Machine-learning estimates, not calculations

estimated hybrid DFT (HSE06) predicts that S hopping between interstitial positions in germanium(IV) oxide in P4₂/mnm (rutile, +2 charge state) has a migration barrier of 1.64 eV.
surrogate hybrid DFT (HSE06) gives vanadium hopping between interstitial positions in indium gallium zinc oxide in P2/m (ordered crystalline, +5 charge state) a migration barrier of 1.58 eV.
estimated hybrid DFT (HSE06) predicts that a defect pair of a Re atom occupying a Ga lattice site and the P vacancy in gallium monophosphide (remark: shallow levels aren't counted) has a transition level above valence band (-2/-3) of 2.14 eV.
ML-estimated DFT (r2SCAN) gives Hf migration by the interstitial mechanism in ZnTe in F-43m (zinc-blende, charge +4) a migration barrier of 1.66 eV.
surrogate hybrid DFT (HSE06) predicts that Lu on Hf's site next to interstitial Fe in monoclinic HfO2 in P21/c has a binding energy (positive if they attract) (Lu_Hf(-1) + Fe_i(0) → Lu_Hf–Fe_i(-1)) of 0.16 eV.
estimated hybrid DFT (HSE06) gives a defect pair of a P substitutional and a Mn interstitial in elemental silicon (remark: shallow levels aren't counted) a transition level above valence band (+1/0) of 0.87 eV.
estimated hybrid DFT (HSE06) gives a defect pair of a Cd atom occupying a C lattice site and a F interstitial in 4H-carborundum in P6₃mc a binding energy (positive if they attract) (Cd_C(-1) + F_i(-1) → Cd_C–F_i(-2)) of 0.49 eV.
estimated hybrid DFT (HSE06) predicts that Te on Ge's site next to interstitial H in diamond-cubic Ge in Fd-3m has a binding energy (positive if they attract) (Fermi level at mid-gap) of 1.16 eV.
ML-predicted hybrid DFT (HSE06) gives a defect pair of a Ti atom occupying a W lattice site and a Ni interstitial in 2H-tungsten(IV) selenide in P6₃/mmc a binding energy (positive if they attract) (Ti_W(-1) + Ni_i(+1) → Ti_W–Ni_i(0)) of 0.79 eV.
ML-predicted hybrid DFT (HSE06) predicts that a defect pair of a C atom occupying a Ga lattice site and a Ta atom occupying a Ga lattice site in gallium mononitride has a binding energy (positive if they attract) (C_Ga(+1) + Ta_Ga(0) + e⁻ → C_Ga–Ta_Ga(0)) of 1.12 eV.
estimated hybrid DFT (HSE06) predicts that a defect pair of a Ca atom occupying an Al lattice site and a Sn atom occupying an Al lattice site in sapphire (aluminum(III) oxide) has a binding energy (positive if they attract) (Ca_Al(0) + Sn_Al(+1) → Ca_Al–Sn_Al(+1)) of 0.29 eV.
surrogate hybrid DFT (HSE06) gives a defect pair of the Mg vacancy and a Mn interstitial in magnesium monoxide a binding energy (positive if they attract) (v_Mg(-2) + Mn_i(+2) → v_Mg–Mn_i(0)) of 3.46 eV.
surrogate hybrid DFT (HSE06) gives a defect pair of a Ge atom occupying a Si lattice site and a Sn atom occupying a Si lattice site in sinoite (disilicon dinitride oxide) (remark: shallow levels aren't counted) a transition level above valence band (0/-2) of 4.85 eV.
ML-estimated hybrid DFT (HSE06) gives a defect pair of a P atom occupying a Si lattice site and a C interstitial in beta-trisilicon tetranitride in P6₃/m (remark: shallow levels aren't counted) a transition level above valence band (+2/+1) of 1.09 eV.
ML-hybrid DFT (HSE06) gives C on O's site next to interstitial H in ceria (CeO2) in Fm-3m a binding energy (positive if they attract) (between neutral defects) of 1.85 eV.
estimated hybrid DFT (HSE06) gives N on O's site next to Sn on Zn's site in wurtzite ZnO in P63mc a binding energy (positive if they attract) (N_O(-1) + Sn_Zn(+2) → N_O–Sn_Zn(+1)) of 1.81 eV.
ML-predicted hybrid DFT (HSE06) predicts that a defect pair of a Hf atom occupying a Zr lattice site and a K atom occupying a Si lattice site in zirconium(IV) silicate in I4₁/amd has a binding energy (positive if they attract) (Hf_Zr(0) + K_Si(-1) → Hf_Zr–K_Si(-1)) of 0.43 eV.
surrogate DFT (r2SCAN) predicts that H migration by the interstitial mechanism in BAs in F-43m (zinc-blende, charge +1) has a migration barrier of 0.64 eV.
surrogate hybrid DFT (HSE06) gives diffusion of Be-site Sb via Be vacancies in beryllium monoxide in P6₃mc (wurtzite, +1 charge state) a migration barrier of 2.72 eV.
ML-predicted hybrid DFT (HSE06) predicts that a defect pair of a Br atom occupying a N lattice site and a Ni interstitial in h-boron nitride (remark: shallow levels aren't counted) has a transition level above valence band (0/-1) of 4.73 eV.
surrogate hybrid DFT (HSE06) predicts that diffusion of Ti-site As via Ti vacancies in titanium(IV) oxide in I4₁/amd (anatase, -3 charge state) has a migration barrier of 2.52 eV.
ML-hybrid DFT (HSE06) predicts that a defect pair of a Co interstitial and a H interstitial in carbon in Fd3̄m has a binding energy (positive if they attract) (Co_i(+1) + H_i(-1) → Co_i–H_i(0)) of 2.73 eV.
surrogate hybrid DFT (HSE06) gives a defect pair of a C atom occupying an O lattice site and a Fe atom occupying a La lattice site in A-lanthanum sesquioxide a binding energy (positive if they attract) (C_O(+2) + Fe_La(-1) → C_O–Fe_La(+1)) of 2.43 eV.
ML-estimated hybrid DFT (HSE06) predicts that a defect pair of a Se atom occupying a P lattice site and a Ta atom occupying an In lattice site in indium monophosphide has a binding energy (positive if they attract) (between neutral defects) of 0.3 eV.
ML-hybrid DFT (HSE06) gives a defect pair of an As atom occupying an O lattice site and a Mg atom occupying a Si lattice site in low quartz (silicon(IV) oxide) (remark: shallow levels aren't counted) a transition level above valence band (+2/+1) of 1.62 eV.
ML-predicted hybrid DFT (HSE06) predicts that a defect pair of a C atom occupying an O lattice site and a Fe interstitial in β-gallium sesquioxide in C2/m (remark: shallow levels aren't counted) has a transition level above valence band (+2/+1) of 2.38 eV.
ML-predicted DFT (r2SCAN) predicts that diffusion of Si-site Al via Si vacancies in nickel disilicide in Fm3̄m (fluorite-type) has a migration barrier of 1.68 eV.
surrogate hybrid DFT (HSE06) predicts that I on O's site next to Na on Sn's site in rutile SnO2 in P42/mnm has a binding energy (positive if they attract) (I_O(+1) + Na_Sn(-2) → I_O–Na_Sn(-1)) of 2.67 eV.
surrogate hybrid DFT (HSE06) gives As on Zr's site next to interstitial O in monoclinic ZrO2 in P21/c a binding energy (positive if they attract) (As_Zr(-3) + O_i(-2) → As_Zr–O_i(-5)) of -0.61 eV.
surrogate hybrid DFT (HSE06) gives Nb on Ga's site next to interstitial N in zinc-blende GaSb in F-43m (remark: shallow levels aren't counted) a transition level above valence band (+1/-1) of 0.17 eV.
estimated hybrid DFT (HSE06) gives a defect pair of a Se atom occupying a N lattice site and a Si atom occupying an Al lattice site in aluminium nitride a binding energy (positive if they attract) (between neutral defects) of 1.76 eV.
estimated hybrid DFT (HSE06) gives a defect pair of a Lu atom occupying a Ca lattice site and a P atom occupying a F lattice site in α-calcium difluoride a binding energy (positive if they attract) (Lu_Ca(+1) + P_F(+1) → Lu_Ca–P_F(+2)) of -0.09 eV.